Estimated by a model fitted to DFT

| formula | space group | system | method | result |
|---|---|---|---|---|
| zinc-blende Si0.5Ge0.5 | #216 | defect pair of substitutional vanadium on the silicon site and substitutional antimony on the silicon site, ordered alloy structure | estimated HSE | association energy for Sb_Si⁺ + vanadium_Si⁻ -> (Sb_Si–vanadium_Si)⁰ (positive = bound) 0.37 eV |
| InGaZnO4 | #10 | lithium–calcium defect pair (Li_i–Ca_Zn), ordered alloy structure | surrogate HSE | association energy for Fermi energy at the conduction band edge (positive = bound) 0.06 eV |